Rough figures, taken from calculations and perturbed at random

approximate HSE06 gives interstitial C beside a Ge_Si substitution in 4H-SiC a binding energy of the complex formed via Ge_Si(0) + C_i(+2) → Ge_Si–C_i(+2) of -0.22 eV.
approximate HSE06 predicts that Sc on Ga's site next to interstitial H in wurtzite GaN (space group P63mc) has a neutral-state association energy of 0.93 eV.
approximate HSE06 gives one Sn atom in place of a host Hf atom next to a vacancy on the O sublattice in baddeleyite-type HfO2 a binding energy (positive if they attract) (Sn_Hf(0) + v_O(+2) → Sn_Hf–v_O(+2)) of 0.21 eV.
approximate HSE06 gives a missing aluminum atom paired with a missing oxygen atom in corundum (Al2O3) (remark: v_Al–v_O(+3) can rearrange into a lower defect; the host may rearrange around v_Al–v_O(+3); v_Al(+3) can rearrange into a lower defect; the host may rearrange around v_Al(+3); v_Al can rearrange into a lower defect) a binding energy for E_F pinned at the valence band's top of 0.78 eV.